Approximate values from a learned model for possibly hypothetical materials

Calculations on orthorhombic AgInF5 (silver indium fluoride) (#71) with ML-HSE06 hybrid DFT yield a high-frequency dielectric constant of 2.5.

Calculations on La5Pd2Al (I4/mcm) with ML-r2SCAN meta-GGA yield a predicted band gap of 0.0 eV.

With ML-r2SCAN+rVV10, we obtain for P21/m ZrSe3(001) on P-31m SrSb2O6(10-11), fit 2 (remark: this method failed a lab check) an ideal work of separation (W_sep) of 0.3 J/m².

Calculations on iridium oxide (100) deposited on cubic hafnium oxide (111) with ML-r2SCAN+rVV10 with HSE06 band edges (remark: this method failed a lab check) yield an n-type Schottky barrier of 3.1 eV.

With ML-r2SCAN+rVV10 with HSE06 band edges, we obtain for I-42d CdGeAs2(110) on F-43m GaN(110), fit 2 a valence band offset (CdGeAs2 relative to GaN) of 1.7 eV.

With ML-r2SCAN+rVV10 with HSE06 band edges, we obtain for the zinc fluoride (110)/arsenic triselenide (010) heterojunction a valence band offset (ZnF2 relative to As2Se3) of -4.2 eV.

With ML-r2SCAN meta-GGA, we obtain for an YNi/cadmium sulfide (0001) stack a specific interface energy γi of -2.3 J/m².

Calculations on a gold(111)/lanthanum phosphate (010) stack with ML-r2SCAN+rVV10 with HSE06 band edges yield an n-type Schottky barrier of 4.4 eV.

With ML-HSE06 with spin–orbit coupling, we obtain for an InxGa1−xP (x = 0.75)/CdS1−xSex (x = 0.125) heterostructure, strained to AlP (001) (remark: this method failed a lab check) a valence band offset (In0.75Ga0.25P relative to CdS0.875Se0.125) of 0.8 eV.

Calculations on a neutral vacancy on the P sublattice (VP) in orthorhombic LiGa5P2 (lithium gallium phosphide) (#55) (P-rich) with ML-r2SCAN meta-GGA yield an energy of formation of 1.8 eV.

With ML-r2SCAN meta-GGA, we obtain for a neutral vacancy on the O sublattice (VO) in trigonal Pb3Zn3(TeO6)(PO4)2 (#150) (O-rich) an energy of formation of 2.7 eV.

Calculations on the (331) surface of cubic Hf2ZnAs (hafnium zinc arsenide) (#227) with an ML model of the study of adsorption in HSE06+D4 (starting from r2SCAN's structures) yield a HSE06+D4 adsorption energy of sulfur of -3.3 eV.

Calculations on the (101) surface of monoclinic Hf3O3N2 (#15) with ML-r2SCAN meta-GGA yield an ionisation energy of 5.6 eV.

Calculations on crystalline Zr3WN4 on amorphous HfO2 with ML-r2SCAN meta-GGA (remark: a learned potential made the glass) yield an unrelaxed W_sep of 1.8 J/m².

With ML-r2SCAN meta-GGA, we obtain for the (100) surface of orthorhombic Sc2HfO5 (scandium hafnium oxide) (#63) (from the bulk band edges) an ionisation energy of 6.3 eV.

With ML-r2SCAN+rVV10, we obtain for non-crystalline (Bi2O3)0.708(HfO2)0.23(Nb2O5)0.062 (remark: a learned potential made the glass) a mass density (ρ) of 8.3 g/cm3.